According to ML-r2SCAN+rVV10 with HSE06 band edges, a RuO2(110) contact to ML phosphorene (remark: this method failed a lab check) has a Schottky barrier Φ_n of 0.4 eV.

At the ML-r2SCAN+rVV10 with HSE06 band edges level, P63mc CdBr2(0001) [4H polytype] on Ia-3 Y2O3(110) shows a VBO (CdBr2 − Y2O3) of -1.9 eV.

According to ML-r2SCAN+rVV10, monolayer ZrSe2 on Os(0001) has a W_ad (unrelaxed) of 1.5 J m-2.

According to ML-r2SCAN+D3, amorphous Ge16Si11Se44Te29 (remark: a learned potential made the glass) has a predicted bandgap without tail states of 1.4 eV.